Estimated by a model fitted to DFT

According to surrogate r2SCAN+rVV10, Zr3GeO8(001) on BaNiF6(10-10) has a work of separation of 0.6 J/m². According to surrogate r2SCAN+rVV10, YRh2(100) on Ag(100) has a work of separation of 2.3 J/m². At the surrogate r2SCAN+rVV10 level, Ta2C(01-11) on TiSb2(112) shows a work of separation of 2.8 J/m². According to surrogate r2SCAN+rVV10, Y(0001) bonded to rhenium diboride-structured ReB2(11−20) (remark: this method has passed no lab check, and failed one on pairs that react) has a work of separation of 3.9 J/m².